Machine-learning estimates, not calculations

orthorhombic perovskite KNbO3(100) on a cubic AlP(110) substrate was studied in ML-estimated r2SCAN+rVV10, where its ideal work of separation equals 0.4 J m⁻².

Pnnm NiSb2(010) on P-62m Pt2Ge(10-10) was studied in ML-estimated r2SCAN+rVV10, where its ideal work of separation equals 1.9 J m⁻².

hexagonal Nd(0001) on a trigonal GaAsO4(0001) substrate was studied in ML-estimated r2SCAN+rVV10 (remark: this method failed a lab check: work of separation), where its ideal work of separation equals 3.4 J m⁻².

Within ML-estimated r2SCAN+rVV10, a Pd(111)/CaZrO3(001) stack (remark: this method failed a lab check: a work of adhesion's change between two substrates) is found to have an ideal work of separation of 1.4 J m⁻².

hexagonal BaAg5(0001) on an inverse perovskite Ti3AlN(111) substrate was studied in ML-estimated r2SCAN+rVV10, where its ideal work of separation equals 2.7 J m⁻².

a Cd(0001)/Cu2O(111) stack was studied in ML-estimated r2SCAN+rVV10 (remark: this method failed a lab check: a work of adhesion's change between two substrates), where its ideal work of separation equals 1.2 J m⁻².

Within ML-estimated r2SCAN+rVV10, face-centered cubic Pt(110) on a W5Si3-type V5Si3(100) substrate is found to have an ideal work of separation of 5.9 J m⁻².

orthorhombic TiGe2(010) on a MgCu2-type ScNi2(111) substrate was studied in ML-estimated r2SCAN+rVV10, where its ideal work of separation equals 3.5 J m⁻².

rhombohedral Sb(0001) on a cubic ZnAl2O4(111) substrate was studied in ML-estimated r2SCAN+rVV10 (remark: this method failed a lab check: work of separation), where its ideal work of separation equals 1.2 J m⁻².

hexagonal Nb3S4(10-10) on a rhombohedral AlF3(10-14) substrate was studied in ML-estimated r2SCAN+rVV10 (remark: this method failed a lab check: work of separation), where its ideal work of separation equals 1 J m⁻².

Within ML-estimated r2SCAN+rVV10, NiAs-type RhTe(10-11) on a hexagonal TaSi2(10-10) substrate is found to have an ideal work of separation of 3.4 J m⁻².

Within ML-estimated r2SCAN+rVV10, monoclinic Ga2O3(100) on a monoclinic SrGa4O7(100) substrate is found to have an ideal work of separation of 1.5 J m⁻².

Within ML-estimated r2SCAN+rVV10, tetragonal ZrH2(112) on a β-Mn-type Mo3Al2C(100) substrate is found to have an ideal work of separation of 3.2 J m⁻².

Within ML-estimated r2SCAN+rVV10, cubic TiC(100) on a cubic Rb2SnCl6(100) substrate (remark: this method failed a lab check: work of separation) is found to have an ideal work of separation of 0.2 J m⁻².

Within ML-estimated r2SCAN+rVV10, Fm-3m Fe3Si(110) on Cmce Ga(001) is found to have an ideal work of separation of 2.5 J m⁻².

tetragonal Dy2O2Te(103) on a cubic Ge(110) substrate was studied in ML-estimated r2SCAN+rVV10, where its ideal work of separation equals 1 J m⁻².